These calculated values have been blurred a little, so none is exact.

With exchange and correlation described by approximate r2SCAN, the minimum energy found with respect to the nearest pair for charge 0 and defect–defect distance 4.65 Å for the Ca(La)–F(O) complex in rhombohedral LAO (#167) is -0.10 eV.
[approximate HSE06] The 3D migration barrier for Mn(i) diffusion in GaSb (gallium antimonide) (2+ charge state, unpaired electrons: 5) is about 0.4 eV.
Applied to S substituting for Ge or Si at the Si0.75Ge0.25/Si(110) heterointerface (incorporated dose: 1.19x10^14 at/cm2) (remark: the alloy is an ordered stand-in), approximate r2SCAN gives the ΔE_seg (bulk Si → interface) as about -0.17 eV.
For diffusion of Zn-site Be via Zn vacancies in ZnTe (zinc telluride) (2- charge state), we find the approximate HSE06 3D migration barrier to be 1.77 eV.
Using approximate r2SCAN, we find that the metastable E(0/-) - E_VBM for a vacancy of O next to interstitial H in wurtzite BeO (P63mc) is 5.98 eV.
With exchange and correlation described by approximate PBE0, the pair binding energy for Ca(Hf)′′ + F(O)• → (Ca(Hf)-F(O))′ (positive if bound) for Ca on Hf's site next to F on O's site in monoclinic HfO2 (P21/c) is about 1.33 eV.
According to approximate r2SCAN, the band offset shift (Si − Si0.75Ge0.25) for the Si-on-Si0.75Ge0.25(001) heterojunction with N incorporated on an interfacial Ge or Si lattice site (incorporated dose: 0.83x10^14 at/cm2) (remark: another sort of site lies lower; the alloy is an ordered stand-in; a nearly equal site gives another shift) equals -0.02 eV.
The value we adopt for the approximate HSE06 metastable E_CBM - E(3-/4-) of the F(O)–P(Si) complex in sinoite (disilicon dinitride oxide) (remark: some electrons of F_O–P_Si(-4) may be the host's own; F_O–P_Si(-4) may not be converged) is about 1.2 eV.
Evaluating the 3D migration barrier for Br(i) diffusion in ZnTe (zinc telluride) (1+ charge state) (remark: The final single points moved r2SCAN's barrier by -0.15 eV, so it depends on the k-points, or on which electronic state a run finds) with approximate r2SCAN gives 0.85 eV.
In the approximate r2SCAN description of Si in place of Ga or In at the interface of In0.25Ga0.75As on GaAs(001) (1.56×10¹⁴ per cm²), the E_seg (relative to bulk GaAs) is about 0.01 eV.
Modelling the CaS(100)/SmSI(0001) interface (remark: 4f levels left out) with approximate r²SCAN+rVV10 with HSE06 band edges, one finds that the valence band discontinuity ΔE_v (positive if higher in CaS) is about 1.6 eV.
